GaAs0.875P0.125/MgS on In0.25Ga0.75P(001) by ML-HSE06 + spin-orbit coupling (remark: this method failed a lab check) → hole barrier from the first layer into the second 2.49 eV